At the ML-r²SCAN+rVV10 level, Li(H2SO4)3(HSO4) [P1] shows a m_e* of 0.58 m_e.
According to ML-r2SCAN meta-GGA, glassy SiAlON (27.4 at.% Si, 9.6 at.% Al, 50.4 at.% O and 12.6 at.% N) (remark: a learned potential made the glass) has a static dielectric constant ε_0 of 5.62.
According to ML-r²SCAN+rVV10, the (010) surface of SnIrS4 [P2/m] has an electron work function of 6.13 eV.
According to ML-r²SCAN+rVV10 with HSE06 band edges, CuPd(110) on PbO(001) (litharge structure) has an n-type Schottky barrier height of 0.82 eV.
At the ML-r²SCAN+rVV10 with HSE06 band edges level, lead sulfide (100) (Fm-3m) on germanium(111) (Fd-3m), coincidence cell 2 shows a valence band offset (PbS relative to Ge) of -0.44 eV.
According to ML-r²SCAN+rVV10, CaB2C6 [Fmm2] has a modulus of rigidity of 88 GPa.
According to ML-r²SCAN+rVV10, BaLaCuTeSe2 [Pnma] has a ΔH_f of -1.76 eV/atom.
At the ML-r2SCAN meta-GGA level, Pt2Zn [I4/mmm] shows an intrinsic resistivity at 300 K of 4.8 uOhm cm.
According to ML-r²SCAN+rVV10, the zirconium(0001)/single-layer platinum ditelluride contact has an unrelaxed work of adhesion of 2.17 J m⁻².
According to ML-r2SCAN meta-GGA, Ra3AcAl2O9 [P-3m1] has a predicted band gap of 0.00 eV.
According to ML-r2SCAN meta-GGA, the Ta3B4/boron arsenide (001) contact has a specific interfacial energy of 1.97 J m⁻².
According to ML-r2SCAN meta-GGA, Ca14Y2Al17Zn22 [Pm-3m] has an unscreened plasma frequency of 3.14 eV.